| formula | functional | remark | eWF [eV] |
|---|---|---|---|
| amorphous SiO2 with a Tl3Ni metal gate | ML-r²SCAN | a learned potential made the glass; this method failed a lab check | 3.73 |
| amorphous HfO2 with an IrZn metal gate, with 4.5 interfacial O atoms per nm² | ML-r²SCAN | a learned potential made the glass; this method failed a lab check | 4.86 |
| amorphous Al2O3 with a crystalline Hf3La metal gate | ML-r²SCAN | a learned potential made the glass; this method failed a lab check | 3.41 |
| crystalline WZrN2 on amorphous HfSiO4 with 7 O/nm² between them | ML-r²SCAN | a learned potential made the glass; this method failed a lab check | 4.89 |
| amorphous ZrO2 with a crystalline LaHf metal gate, with 2 interfacial O atoms per nm² | ML-r²SCAN | a learned potential made the glass; this method failed a lab check | 3.45 |
| Co3Y on amorphous SiO2 | ML-r²SCAN | a learned potential made the glass; this method failed a lab check | 3.31 |
| amorphous HfO2 with a TiZr metal gate, with 2 interfacial O atoms per nm² | ML-r²SCAN | a learned potential made the glass; this method failed a lab check | 3.56 |
| amorphous Al2O3 with a crystalline LaIr metal gate | ML-r²SCAN | a learned potential made the glass; this method failed a lab check | 3.38 |
| amorphous Al2O3 with a Hf3Sb metal gate | ML-r²SCAN | a learned potential made the glass; this method failed a lab check | 3.73 |
| amorphous HfO2 with a crystalline Ti3AlC4 metal gate | ML-r²SCAN | a learned potential made the glass; this method failed a lab check | 3.52 |
| amorphous HfO2 with a crystalline NiVN2 metal gate | ML-r²SCAN | a learned potential made the glass; this method failed a lab check | 4.30 |
| Mo3Ni on amorphous HfSiO4 with 7 O/nm² between them | ML-r²SCAN | a learned potential made the glass; this method failed a lab check | 4.90 |
| largely disordered Pb3Ni on amorphous ZrO2 | ML-r²SCAN | a learned potential made the glass; this method failed a lab check | 4.09 |
| amorphous Al2O3 with a Cr3Zr metal gate | ML-r²SCAN | a learned potential made the glass; this method failed a lab check | 3.74 |
| amorphous Al2O3 with a crystalline YZrN2 metal gate | ML-r²SCAN | a learned potential made the glass; this method failed a lab check | 3.07 |
| amorphous HfSiO4 with a largely disordered Tc3Ir metal gate, with 2 interfacial O atoms per nm² | ML-r²SCAN | a learned potential made the glass; this method failed a lab check | 4.81 |
| amorphous SiO2 with a Ta3Co metal gate | ML-r²SCAN | a learned potential made the glass; this method failed a lab check | 4.02 |
| amorphous HfSiO4 with a Mn3Ta metal gate | ML-r²SCAN | a learned potential made the glass; this method failed a lab check | 4.21 |
| amorphous SiO2 with a Pd3Zr metal gate | ML-r²SCAN | a learned potential made the glass; this method failed a lab check | 4.25 |
| amorphous HfO2 with a crystalline RuW metal gate | ML-r²SCAN | a learned potential made the glass; this method failed a lab check | 4.22 |
| crystalline V3WN4 on amorphous ZrO2 with 4.5 O/nm² between them | ML-r²SCAN | a learned potential made the glass; this method failed a lab check | 4.95 |
| amorphous ZrO2 with a CrIr metal gate, with 7 interfacial O atoms per nm² | ML-r²SCAN | a learned potential made the glass; this method failed a lab check | 5.10 |
| amorphous SiO2 with a SiAl metal gate | ML-r²SCAN | a learned potential made the glass; this method failed a lab check | 3.96 |
| crystalline W3ZrC4 on amorphous HfO2 | ML-r²SCAN | a learned potential made the glass; this method failed a lab check | 4.05 |